Q: What does ML-DFT-HSE06 give for O6Sc2Sr3 [P2_1] (remark: without LO-TO splitting)?
A: The highest phonon wavenumber at q = 0 (without LO–TO splitting) is 695 cm^-1.

Task: estimate the ML-r²SCAN0 result for Bi3CaIn3O11Zn [P-1] (remark: without LO-TO splitting).
Answer: highest phonon wavenumber at q = 0 (without LO–TO splitting) 642 cm^-1

Task: estimate the ML-r²SCAN+rVV10 result for CaLu2Se4 [Cccm] (remark: without LO-TO splitting).
Answer: highest phonon wavenumber at q = 0 (without LO–TO splitting) 224 cm^-1

Q: What does ML-DFT-r2SCAN give for ordered Al0.5In0.5F3 [P2_1] (remark: without LO-TO splitting)?
A: The highest phonon wavenumber at q = 0 (without LO–TO splitting) is 690 cm^-1.

Task: estimate the ML-DFT-r2SCAN result for Al7O24ScY8 [Pna2_1] (remark: without LO-TO splitting).
Answer: highest phonon wavenumber at q = 0 (without LO–TO splitting) 775 cm^-1

Task: estimate the ML-DFT-HSE06 result for LaN2Sc [P3_121] (remark: without LO-TO splitting).
Answer: highest phonon wavenumber at q = 0 (without LO–TO splitting) 715 cm^-1

Q: What does ML-DFT-r2SCAN give for BiZnInS4 [Imma] (remark: without LO-TO splitting)?
A: The highest phonon wavenumber at q = 0 (without LO–TO splitting) is 328 cm^-1.

Task: estimate the ML-DFT-r2SCAN result for As14Ba3 [P2_1/c] (remark: without LO-TO splitting).
Answer: highest phonon wavenumber at q = 0 (without LO–TO splitting) 265 cm^-1

Q: What does ML-DFT-r2SCAN give for CdGa4As3Pd5 [I4/m] (remark: without LO-TO splitting)?
A: The highest phonon wavenumber at q = 0 (without LO–TO splitting) is 235 cm^-1.

Q: What does ML-PBE0 give for KReO4 (potassium tetraoxorhenate(VII)) [Cmc2_1] (remark: without LO-TO splitting)?
A: The highest phonon wavenumber at q = 0 (without LO–TO splitting) is 1021 cm^-1.

Task: estimate the ML-DFT-r2SCAN result for La(H2PO2)3 (lanthanum phosphinate) [P-1] (remark: without LO-TO splitting).
Answer: highest phonon wavenumber at q = 0 (without LO–TO splitting) 2573 cm^-1

Q: What does ML-DFT-r2SCAN give for Ge9Pt25 [P-3] (remark: without LO-TO splitting)?
A: The highest phonon wavenumber at q = 0 (without LO–TO splitting) is 251 cm^-1.